S8TaVW2 (No. 25) was studied in ML-r2SCAN+rVV10, where its K0 equals 56 GPa.
Be in Al at 900 K was studied in ML-r2SCAN, where its free energy of grain boundary segregation equals -0.4 eV.
Within ML-r2SCAN+rVV10 with HSE06 band edges, rhombohedral RbTmS2(0001)/trigonal Pd3P2S8(0001) (remark: 4f levels left out) is found to have a ΔEv (RbTmS2 relative to Pd3P2S8) of 1.8 eV.
the interface between crystalline VWC2 and a-ZrO2 was studied in ML-r2SCAN (remark: a learned potential made the glass; this method failed a lab check), where its effective work function equals 4.3 eV.